{"formula": "Sn4Ge2Sb3Te6", "sg": "P-1", "xc": "ML-r²SCAN+rVV10", "remark": "without LO-TO splitting", "highest zone-center phonon frequency [cm-1]": 193}
{"formula": "amorphous As32Ta18Ga18Se32", "xc": "ML-r²SCAN with HSE06's shift", "remark": "a learned potential made the glass; this method failed a lab check", "estimated Tauc gap [eV]": 1.47}